Machine-learning estimates, not calculations

With surrogate HSE06, we obtain for an interstitial Li atom and N occupying one C site on neighbouring sites in 4H-SiC (remark: shallow levels aren't counted) a location of ε(+2/0) above the valence band edge of 2.28 eV.